# Surrogate-model predictions for known or invented materials (not first-principles results)

| Crystal | Space group | Case | Method | Result |
|---|---|---|---|---|
| ZnInGaO4 | R3m | - | ML-r2SCAN | average LTC at room temperature excluding isotope scattering, from r2SCAN Boltzmann transport calculations 23.0 W m⁻¹ K⁻¹ |
| CdTh2O5 | Cmce | at 300 K | ML-r2SCAN | k_L (no isotope scattering) 4.6 W m⁻¹ K⁻¹ |
| TiB4O2N4 | P-1 | at 300 K | ML-r2SCAN | k_L (no isotope scattering) 36 W m⁻¹ K⁻¹ |
| Ba2Al2Te5 | Pbca | at 300 K | ML-r2SCAN+rVV10 | k_L (no isotope scattering) 0.68 W m⁻¹ K⁻¹ |
| Pb2HfO4 | I-4 | temperature: 300 | ML-r2SCAN | average LTC at room temperature excluding isotope scattering, from r2SCAN Boltzmann transport calculations 1.57 W m⁻¹ K⁻¹ |
| Na2Er2O(ScO3)2 | P2_1/c | at 300 K | ML-r2SCAN | k_L (no isotope scattering) 2.73 W m⁻¹ K⁻¹ |
| Cs2KPaS4 | P2/m | at 300 K | ML-r2SCAN+rVV10 | k_L (no isotope scattering) 1.44 W m⁻¹ K⁻¹ |
| In2AlAsP2 | Cmc2_1 | temperature: 300 | ML-r2SCAN | average LTC at room temperature excluding isotope scattering, from r2SCAN Boltzmann transport calculations 23.4 W m⁻¹ K⁻¹ |
| GaCrTeO6 | P4_2nm | at 300 K | ML-r2SCAN+U | k_L (no isotope scattering) 28.6 W m⁻¹ K⁻¹ |
| Ba3Sr3La4As6O23 | P-1 | temperature: 300 | ML-r2SCAN | average LTC at room temperature excluding isotope scattering, from r2SCAN Boltzmann transport calculations 1.01 W m⁻¹ K⁻¹ |
| RbPaCoIr2S7 | P1 | - | ML-r2SCAN+rVV10 | average LTC at room temperature excluding isotope scattering, from r2SCAN Boltzmann transport calculations 2.09 W m⁻¹ K⁻¹ |
| MgFe2O4 | Cmcm | at 300 K | ML-r2SCAN+U | k_L (no isotope scattering) 5.0 W m⁻¹ K⁻¹ |
| ZrV2O7 | C2/c | at 300 K | ML-r2SCAN | k_L (no isotope scattering) 2.66 W m⁻¹ K⁻¹ |
| Mg2Sc2S5 | P-3m1 | at 300 K | ML-r2SCAN+rVV10 | k_L (no isotope scattering) 7.6 W m⁻¹ K⁻¹ |
| Ba9Sr3Rh8O36 | R-3c | at 300 K | ML-r2SCAN | k_L (no isotope scattering) 1.27 W m⁻¹ K⁻¹ |
| HfIn3Cu2Ag3Te2S7 | P-1 | at 300 K | ML-r2SCAN | k_L (no isotope scattering) 0.64 W m⁻¹ K⁻¹ |